# Estimates from a network trained on simulations (not simulated directly)

When BaAs (space group P-6m2, no. 187) is calculated with ML-r2SCAN+rVV10 shifted to the HSE06 gap, the static electronic birefringence is 0.76.
We ran ML-r2SCAN+rVV10 shifted to the HSE06 gap on Y4S3Se4 (space group C2/m, no. 12) and found that its static electronic birefringence is 0.192.
When Na2LiLaBr6 (space group R3) is calculated with ML-r2SCAN+rVV10 shifted to the HSE06 gap, the static electronic birefringence is 0.0061.
We ran ML-r2SCAN shifted to the HSE06 gap on Y6WO12 (space group R-3) and found that its static electronic birefringence is 0.030.
We ran ML-r2SCAN+rVV10 shifted to the HSE06 gap on Rb2Si3 (space group Fmmm, no. 69) and found that its static electronic birefringence is 0.36.
We ran ML-r2SCAN+rVV10 shifted to the HSE06 gap on K3Sc3US8 (space group R-3m, no. 166) and found that its static electronic birefringence is 0.202.
We ran ML-r2SCAN+rVV10 shifted to the HSE06 gap on RbNaLiI3 (space group C2/m) and found that its static electronic birefringence is 0.0091.
We ran ML-r2SCAN shifted to the HSE06 gap+SOC on Rb3BiV2O8 (space group P-3m1, no. 164) and found that its static electronic birefringence is 0.028.
When BaCs2Nb2O7 (space group Imm2, no. 44) is calculated with ML-r2SCAN shifted to the HSE06 gap, the static electronic birefringence is 0.075.
We ran ML-r2SCAN shifted to the HSE06 gap on InAsO3 (space group R3m, no. 160) and found that its static electronic birefringence is 0.033.
We ran ML-r2SCAN+rVV10 shifted to the HSE06 gap on Sr2PbAsCl3 (space group Ama2) and found that its static electronic birefringence is 0.37.
When CsTa3O8 (space group P21/m, no. 11) is calculated with ML-r2SCAN shifted to the HSE06 gap, the static electronic birefringence is 0.073.